Estimates for ideal, clean interfaces

Compound & Theory & Remark & Result \\
\hline
Zr(0001)/PdCoO2(01-12) interface & estimated r2SCAN+rVV10 & - & work of interfacial separation 4.32 J m-2 \\
MgTi2O5(001)/tetragonal ZrO2(100) interface & estimated r2SCAN+rVV10 & - & work of interfacial separation 1.9 J m-2 \\
YP(100)/ScGe2(010) interface & estimated r2SCAN+rVV10 & - & work of interfacial separation 1.23 J m-2 \\
Ir(001) on SrMoO4(112) (scheelite structure) & estimated r2SCAN+rVV10 & this method failed a lab check: a work of adhesion's change between two substrates & work of separation (WoS) 0.97 J m-2 \\
V3Si(100)/AuSn4(010) interface & estimated r2SCAN+rVV10 & - & work of interfacial separation 2.42 J m-2 \\
TiN(100)/HfSi2(001) interface & estimated r2SCAN+rVV10 & - & work of interfacial separation 1.7 J m-2 \\
SrSn2As2(0001)/hexagonal CdS(0001)A interface & estimated r2SCAN+rVV10 & this method failed a lab check: work of separation & work of interfacial separation 0.48 J m-2 \\
YGa2(11-20)/Cu2GeTe3(010) interface & estimated r2SCAN+rVV10 & - & work of interfacial separation 1.36 J m-2 \\
Sb(0001)/MgWO4(−111) interface & estimated r2SCAN+rVV10 & this method failed a lab check: a work of adhesion's change between two substrates & work of separation (WoS) 0.29 J m-2 \\
Al(111)/YGe3(010) interface & estimated r2SCAN+rVV10 & - & work of interfacial separation 1.89 J m-2 \\
P63/mmc Zr2InN(0001) on C2/m Al2O3(100) & estimated r2SCAN+rVV10 & this method failed a lab check: work of separation & work of interfacial separation 1.37 J m-2 \\
Mo2C(010)/Ta2GaC(0001) interface & estimated r2SCAN+rVV10 & - & work of interfacial separation 5.25 J m-2 \\
WN(10-12)/Ti3AlC(100) interface & estimated r2SCAN+rVV10 & - & work of interfacial separation 4.77 J m-2 \\
Pm-3m Pd3Sn(110) on Pm-3m LaSn3(100) & estimated r2SCAN+rVV10 & - & work of interfacial separation 2.85 J m-2 \\
Fm-3m Cu(100) on F-43m DyNiSb(100) & estimated r2SCAN+rVV10 & this method failed a lab check: work of separation & work of interfacial separation 2.4 J m-2 \\
Sr(111)/ZrO2-terminated BaZrO3(001) interface & estimated r2SCAN+rVV10 & this method failed a lab check: a work of adhesion's change between two substrates & work of separation (WoS) 1.18 J m-2 \\